Compound	Theory	Remark	Electron barrier [eV]
Si(001)/TiNi2Ga interface	ML-r2SCAN with HSE06 band edges	this method failed a lab check	0.38
H-terminated diamond(001)/ZrNi2Ga interface	ML-r2SCAN with HSE06 band edges	this method failed a lab check	4.67
AlGaN2(0001)/Pt7Cu interface	ML-r2SCAN with HSE06 band edges	this method failed a lab check	2.48
CrP2 on H-terminated diamond(001)	ML-r2SCAN with HSE06 band edges	this method failed a lab check	4.91
TiNi3 on Ge(001)	ML-r2SCAN with HSE06 band edges	this method failed a lab check	0.50
c-BN(001)/Ag interface	ML-r2SCAN with HSE06 band edges	this method failed a lab check	3.06
Si(001)/Sc5Si3 interface, with N segregated at the interface	ML-r2SCAN with HSE06 band edges	this method failed a lab check	0.19
3C-SiC(001)/ReB2 interface	ML-r2SCAN with HSE06 band edges	this method failed a lab check	0.35
VH2 on H-terminated diamond(001)	ML-r2SCAN with HSE06 band edges	this method failed a lab check	4.91
β-Ga2O3(-201)/V3Si interface	ML-r2SCAN with HSE06 band edges	this method failed a lab check	-0.18
Ag3Sb on InP(110)	ML-r2SCAN with HSE06 band edges	this method failed a lab check	0.49
AlGaN2(000-1)/BaGe interface	ML-r2SCAN with HSE06 band edges	this method failed a lab check	2.55
Si(110)/Hf3Rh5 interface	ML-r2SCAN with HSE06 band edges	this method failed a lab check	0.58
Si(001)/Ti3Ga interface, with F segregated at the interface	ML-r2SCAN with HSE06 band edges	this method failed a lab check	0.33
6H-SiC(0001)/RhO2 interface	ML-r2SCAN with HSE06 band edges	this method failed a lab check	1.62
diamond(110)/Ir2Si interface	ML-r2SCAN with HSE06 band edges	this method failed a lab check	4.48
O-terminated diamond(001)/CrB interface	ML-r2SCAN with HSE06 band edges	this method failed a lab check	3.13
HfGe on BAs(001)	ML-r2SCAN with HSE06 band edges	this method failed a lab check	1.09
AlGaN2(000-1)/HfN interface	ML-r2SCAN with HSE06 band edges	this method failed a lab check	1.91
AlAs(001)/Sc3In interface	ML-r2SCAN with HSE06 band edges	this method failed a lab check	0.45
3C-SiC(001)/WSi2 interface	ML-r2SCAN with HSE06 band edges	this method failed a lab check	0.52
ZrGa2 on AlSb(001)	ML-r2SCAN with HSE06 band edges	this method failed a lab check	0.92
Si(110)/CoGa3 interface, with Zr segregated at the interface	ML-r2SCAN with HSE06 band edges	this method failed a lab check	0.42
Si(001)/CoGa3 interface, with Sc segregated at the interface	ML-r2SCAN with HSE06 band edges	this method failed a lab check	0.32
SiGe(110)/Sn interface	ML-r2SCAN with HSE06 band edges	this method failed a lab check	0.78
CdZnTe2(110)/PtGe interface	ML-r2SCAN with HSE06 band edges	this method failed a lab check	0.70
ZnO(000-1)/V3Pd interface	ML-r2SCAN with HSE06 band edges	this method failed a lab check	0.19
HfZn2 on Ga2AsSb(001)	ML-r2SCAN with HSE06 band edges	this method failed a lab check	0.04
4H-SiC(000-1)/LaTe interface	ML-r2SCAN with HSE06 band edges	this method failed a lab check	2.61
Cd2SeTe(001)/Mo2B interface	ML-r2SCAN with HSE06 band edges	this method failed a lab check	0.03
InGaAs2(001)/ScRu interface	ML-r2SCAN with HSE06 band edges	this method failed a lab check	-0.28
SiGe(001)/La3In interface	ML-r2SCAN with HSE06 band edges	this method failed a lab check	0.30